ML estimates

ML-HSE06+SOC run on In0.125Al0.0625Ga0.8125As/In0.125Ga0.875As0.8125P0.1875 heterostructure, coherently strained to (001)-oriented GaAs (remark: this method failed a lab check) finished: CBO (In0.125Ga0.875As0.8125P0.1875 relative to In0.125Al0.0625Ga0.8125As) = 0.05 eV